Crystal & Space group & Theory & Wavenumber of the highest-lying longitudinal polar phonon [cm^-1] \\
\hline
Cu$_{16}$MnMo$_{7}$O$_{32}$ & P1 & ML-PBEsol+U & 900 \\
Sn(SeO$_{3}$)$_{2}$ & P2$_{1}$/c & ML-r2SCAN meta-GGA & 873 \\
In$_{2}$BaF$_{6}$ & Fmmm & ML-r²SCAN+rVV10 and r²SCAN & 494 \\
CdI$_{2}$ & R$\bar{3}$m & ML-r²SCAN+U+rVV10 and HSE06 & 151 \\
CsPO$_{2}$ & P3$_{1}$21 & ML-r2SCAN meta-GGA & 1110 \\
CsSr$_{2}$Nb$_{3}$O$_{10}$ & P4/mmm & ML-r2SCAN meta-GGA & 921 \\
Ba$_{2}$Ni$_{3}$F$_{10}$ & C2/m & ML-r²SCAN+U and HSE06 & 532 \\
Ga$_{4}$SnSb$_{2}$Se & I$\bar{4}$2m & ML-r²SCAN+rVV10 and r²SCAN & 242 \\
Sr$_{5}$Se$_{4}$S & Immm & ML-r²SCAN and r²SCAN+rVV10 & 245 \\
AgPTe$_{3}$Br$_{6}$ & C2/m & ML-r²SCAN and r²SCAN+rVV10 & 386 \\
Sc2Te2S & P2 & ML-r²SCAN and r²SCAN+rVV10 & 357 \\
Na3CrC3N7 & P63 & ML-r2SCAN meta-GGA & 2192 \\
RbCuTe & P4/nmm & ML-r²SCAN and r²SCAN+rVV10 & 155 \\
Ca3Hf4SeO10 & Ibam & ML-r2SCAN meta-GGA & 780 \\
Fr$_{2}$Na$_{2}$Sn$_{3}$Se$_{4}$S$_{4}$ & C2/c & ML-r²SCAN and r²SCAN+rVV10 & 375 \\
Fe3HgSe4 & Pmn21 & ML-r²SCAN and r²SCAN+rVV10 & 273 \\
K3NaFeBr6 & C2/c & ML-r²SCAN+U+rVV10 and HSE06 & 213 \\
SrLa$_{2}$O$_{4}$ & Cmcm & ML-r2SCAN meta-GGA & 556 \\
AgMg$_{2}$InTe$_{4}$ & I$\bar{4}$2m & ML-r²SCAN and r²SCAN+rVV10 & 273 \\
AgMg$_{2}$BiS$_{4}$ & Cm & ML-r²SCAN+rVV10 and r²SCAN & 386 \\
Mg$_{4}$ZnCd$_{3}$Te$_{5}$S$_{3}$ & R3m & ML-r2SCAN meta-GGA & 357 \\
AgAl$_{5}$Te$_{8}$ & P1 & ML-r²SCAN+rVV10 and r²SCAN & 358 \\
Na$_{2}$PbMnBr$_{6}$ & R3 & ML-r²SCAN+U and r²SCAN+U+rVV10 & 209 \\
SrCa4S5 & C2/m & ML-r²SCAN+rVV10 and r²SCAN & 343 \\